1. Nb3ReAu2 in P2/m: ML-r2SCAN K0 196 GPa
2. tetragonal Hg2Os2Ti3 in I4/mmm: ML-r2SCAN shear modulus G 53 GPa
3. Sn6GeO8 in P63mc, (21-30) surface: ML-r2SCAN surface formation energy 0.34 J/m2
4. tetragonal WPaO6 in P4: ML-r2SCAN+U, with HSE06's ε∞ static relative permittivity 48.0
5. 9R perovskite barium metasilicate, K_Ba defect: ML-DD-RSH-CAM (remark: further charges may be stable) transition level ε(0/-) measured from the VBM 1.39 eV
6. orthorhombic BiTi5 (130) surface in Cmcm: ML-r2SCAN surface formation energy 1.42 J/m2
7. monoclinic Ba2TeO5 in C2/c: ML-r2SCAN electron effective mass 0.55 mₑ
8. rhombohedral Zn2Co3Fe3 in R-3m: ML-PBEsol + SOC intrinsic resistivity at 300 K 7.8 uOhm cm